These calculated values have been blurred a little, so none is exact

We ran approximate HSE06 on S substituting for O adjacent to the Zr-on-Hf substitution in monoclinic HfO2 and found that its energy of the 0/-1 transition above the valence band top is 5.73 eV.